Estimates, from a fitted model

For each compound: ML-estimated band gap E_g [eV]; ML-estimated melting point [K]
In4PbS7: 1.80 1213
VIn4Te5: 0.49 902
V₀.₀₃Ti₀.₉₇SiRu₂: 0.20 2330
TiMnNd₂Se₆: 0.46 1474
Cs2PtF4: 3.00 882
Ca2SrP2: 2.23 1766
K₂TiSi₃O₃.₆Se₅.₄: 1.90 975
rhombohedral Bi₀.₄Sb₁.₆Te₂S (space group #166): 0.33 894
Br0.7Cl3I0.3: 2.38 262
TeS: 1.38 589
Ru₃Nd₂SrO₁₀: 0.32 1795
K₁.₉Cs₀.₁TiCu₂S₄: 2.11 1290
PbCs₃Cl₅: 4.21 870
CuMgSeF: 2.81 1353
Ga₂MgTe₄: 1.80 1076
FeBiGe₃O₉: 2.72 1314
Pb₀.₈Sr₀.₂S: 1.19 1361
cubic Cs₀.₃Rb₁.₇TeBr₆ (space group #225): 2.06 960
cubic AlAs₀.₁₅Sb₀.₈₅ (space group #216): 1.59 1321
AuNaS3Sn: 2.23 860
Ag0.1Na1.9Se3: 1.62 660
BaNa₂Se₂: 3.17 1469
Rb4Ge3B6O16.8S0.2: 5.28 1235
InP₀.₉₉Sb₀.₀₁: 1.33 1286